The following values are all machine-learning estimates of the named functional's results, rather than calculations or measurements. Some random noise has been added.

ML-predicted DFT-HSE06 incremental binding energy (separate cluster and interstitial minus the combined complex, all neutral) for a vacancy decorated with three Bi on adjacent substitutional sites in Ge (germanium) after capturing the vanadium interstitial: 1.58 eV.
For the binding energy (positive if they attract) (between neutral defects) for the Te$_\text{N}$-Te$_\text{N}$ associate in Al1 N1, the ML-predicted DFT-HSE06 value is -0.3 eV.
Modelling Cu(001) deposited over 13.8 atoms/nm² of oxygen on VSi-ended A15-type V3Si(001) (remark: not checked against measurements) with ML-predicted DFT-r2SCAN, one finds that the relaxed work of adhesion is 0.8 J/m2.
For a pair made of Ba at the Ge position and a Zr interstitial defect in quartz-type germanium dioxide, we find the ML-predicted DFT-HSE06 binding energy (neutral pair from neutral constituents, energy cost of separating the pair) to be 7.92 eV.
Within the ML-predicted DFT-HSE06 approximation, the pairing energy (isolated defects minus complex) for neutral defects for a defect pair of substitutional Te and an interstitial Zn atom (Te_Ge–Zn_i) in Ge takes the value 0.6 eV.
The predicted relaxed work of separation (impurity left on the energetically preferred surface) for a film of Ru(0001) on HfO2(001) (baddeleyite type) with 6.3e14 atoms/cm² of chlorine at the interface (remark: this method failed a lab check: a work of adhesion's change between two substrates), using ML-predicted r2SCAN+rVV10, is about 0.47 J/m2.
The ML-predicted DFT-HSE06 value of the E<sub>bind</sub> (neutral defects, energy cost of separating the pair) for the W<sub>i</sub>-C<sub>i</sub> complex in zinc blende SiGe (ordered alloy structure) is 1.5 eV.
Our ML-predicted DFT-r2SCAN estimate of the segregation energy (negative when the best interface site is more stable than a site inside the semiconductor) for a single tellurium atom replacing Si at the buried interface of Mo2C-covered SiGe(100) (remark: an idealized interface) is -2.2 eV.
The value we adopt for the ML-predicted DFT-HSE06 complex binding energy (neutral defects, energy released on pairing) of an In vacancy defect next to Be on the Zn site (Vac$_{\mathrm{In}}$–Be$_{\mathrm{Zn}}$) in IGZO (#10, ordered alloy phase) is 0.15 eV.
For a system consisting of beryllium on a host lattice site at the junction of Rh and Si(100) (remark: an idealized interface), the ML-predicted DFT-r2SCAN bulk-to-interface transfer energy (dopant energy at the best interface site minus that in the semiconductor) is -1.58 eV.
